Rough figures, taken from calculations and perturbed at random.

As for Ga on Si's site next to In on Si's site in diamond cubic Si (Fd-3m), the lowest energy found relative to the nearest-neighbour configuration for defects 3.85 Å apart in charge state -2 with approximate r2SCAN meta-GGA comes out at -0.35 eV.
Approximate r2SCAN meta-GGA puts the ΔE_seg (AlN bulk → interface) for O substituting for N at the AlN/GaN(0001) heterointerface (areal density 2.85 × 10¹⁴ cm⁻²) at about -0.5 eV.
Property: ΔE_seg (Si₀.₅Ge₀.₅ bulk → interface); system: Mg incorporated on Ge or Si sites at the boundary between the Si₀.₅Ge₀.₅ layer and the underlying Si(001) (areal density 1.69 × 10¹⁴ cm⁻²) (remark: the alloy is an ordered stand-in); approximate HSE06 hybrid DFT value: 0.0 eV.
Within approximate r2SCAN+rVV10, the interface separation energy for delafossite-structured CuAlO₂(011̄2) with a Pd(001) overlayer (remark: this method failed a lab check: a work of adhesion's change between two substrates) comes to about 1.6 J/m².
For P on Si's site next to interstitial O in beta-Si3N4 (P63/m), approximate HSE06 hybrid DFT gives the binding energy for neutral defects (positive means attraction) as about 2.46 eV.
In approximate r2SCAN meta-GGA, the activation energy for diffusion associated with the magnesium–vacancy pair moving on the ruthenium sublattice in Ru (P6₃/mmc, #194, hcp) is about 5.4 eV.
Within the approximate HSE06+SOC approximation, the conduction band lineup (AlP measured from Al₀.₅₆₂₅Ga₀.₄₃₇₅P) for Al0.5625Ga0.4375P/AlP on GaP(001) takes the value -0.24 eV.
At the approximate r2SCAN meta-GGA level, the binding energy for Hᵢ′ + Hᵢ• -> (Hᵢ-Hᵢ)× (positive means attraction) for a hydrogen interstitial defect complexed with a hydrogen interstitial defect in β-Si₃N₄ is about 3.15 eV.
For the S-doped a-Ti₀.₅₀Si₀.₅₀/Si contact (wide-cell sample 9, dopant on Si site 8 in plane 4, with 4 Si neighbors), we find the approximate HSE06 (VASP, unrelaxed) E_seg relative to the bulk to be about -0.04 eV.
Approximate HSE06 hybrid DFT transition level ε(0/1+) measured down from the CBM for an aluminum vacancy complexed with germanium incorporated on the aluminum sublattice in wurtzite AlN (P6₃mc, #186): about 3.96 eV.
The approximate r2SCAN meta-GGA functional places the lowest energy found relative to the nearest-neighbour configuration for defects 4.68 Å apart in charge state -2 for Li on Zn's site next to Li on Zn's site in InGaZnO4 (P2/m, an ordered alloy) at about -0.2 eV.
In approximate r2SCAN meta-GGA, the migration barrier height along [0 0 1] associated with the carbon–vacancy pair moving on the oxygen sublattice in SnO₂ (P4₂/mnm, #136, rutile, q = 0, unpaired electrons: 2) (remark: At the lowest form or the saddle a carrier is only weakly bound, and spreads over much of the supercell) is about 2.5 eV.
The value we adopt for the approximate r2SCAN meta-GGA minimum segregation energy of molybdenum containing dissolved cadmium at 500 kelvin is -1.1 eV.
Based on approximate r2SCAN (Ansatz, on a learned potential's structure, mesh ang: 32), the per-defect segregation energy for a Σ = 5 (310) CSL boundary in Mo containing one tight-site vacancy per 2-fold cell is estimated at about -1.34 eV.
Using approximate HSE06 hybrid DFT, we find that the 2D migration barrier in the (1 0 0) plane for Ga migration by the interstitial mechanism in ZrO2 (P21/c, monoclinic, charge +3) is about 2.19 eV.
